Estimates, from a fitted model

Columns: ML-estimated lattice thermal conductivity [W/(m K)]; ML-estimated formation enthalpy [eV/atom]; ML-estimated melting point [K]; ML-estimated bulk modulus [GPa]
Pr$_{0.9}$Ru$_{0.12}$Fe$_{3.88}$Sb$_{12}$: 1.23 -0.21 1199 90
Ni4HoP12: 9.1 -0.50 1364 140
Ba$_{0.86}$RuSb$_{0.96}$Ni$_{0.04}$: 2.04 -0.59 1482 58
Ag3SnAs1.4P5.6 (P21/m): 1.42 -0.06 956 66
Mn$_{1.1}$Fe$_{1.9}$P: 8.5 -0.40 1517 160
P$_{2}$Pt$_{3}$S$_{8}$: 3.18 -0.38 920 19
tetragonal rhodium trioxide (RhO$_{3}$) (P4$_{2}$/mnm): 24.8 -0.51 971 100
cubic PdSb$_{3}$ (Im$\bar{3}$): 2.36 -0.28 878 80
Pt$_{3}$SiSb$_{7}$: 3.24 -0.40 1169 110
Li$_{0.99}$Mg$_{0.01}$Bi$_{1.9}$Rh$_{0.74}$: 1.27 -0.35 842 53
Ba$_{2}$CdCu$_{3}$Sb$_{4}$: 1.65 -0.55 1209 52
TiBiNb$_{2}$: 7.7 -0.21 1736 130
monoclinic Lu$_{3}$Ni$_{4}$ (C2/c): 3.94 -0.50 1363 110
Sr$_{3}$InAs$_{3}$: 1.32 -1.10 1567 43
Pt0.98Ga0.02Sb2: 5.7 -0.53 1441 150
ErMg$_{2}$Sb$_{2}$: 3.89 -0.76 1593 47
YbZn$_{2}$Sn$_{2}$: 2.56 -0.38 972 57
SrNi$_{10}$As$_{6}$: 2.82 -0.43 1413 130
AlCoS$_{2}$: 10.6 -0.91 1444 78
K$_{2}$In$_{1.9}$Al$_{0.1}$Sb$_{3}$: 0.65 -0.39 866 24
Mn$_{5}$Si$_{0.13}$B$_{2}$P$_{0.87}$: 14.1 -0.46 1707 170
Hf$_{0.06}$Nb$_{0.94}$As: 17.4 -0.75 2112 170
Ce0.91Fe3.2Ru0.8Sb11.97: 1.50 -0.24 1211 90
Zr6AgPb2: 4.51 -0.35 1746 100